Provenance: each value below was estimated by a machine-learned model emulating the named method, and none was calculated or measured. Some random noise has been added.

With the ML-HSE06 functional, the full dissociation energy (cost of separating the cluster into a vacancy and individual dopants, all neutral) for the vacancy-centred N3MgV cluster in silicon works out to about 8.6 eV.
In the case of a dopant-vacancy complex of composition BeAs2V in Ge, the total neutral-cluster binding energy from ML-HSE06 is 3.7 eV.
The short answer is that the ML-HSE06 neutral-interstitial binding energy for an interstitial Zn atom held at the vacancy-centred As4V cluster in germanium is 3.4 eV.
Estimated binding energy (energy released when two neutral defects form a neutral pair) for the 1NN complex of Na at a site normally held by Si with Mg at a site normally held by Si in silicon (ML-HSE06): 2.0 eV.
Question: For the Mn_i defect bound to a cluster of one Mg substituted next to a vacancy in germanium, what is the interstitial detachment energy (cost of moving the added interstitial far from the cluster, all species neutral) in ML-HSE06? Answer: about 2.29 eV.
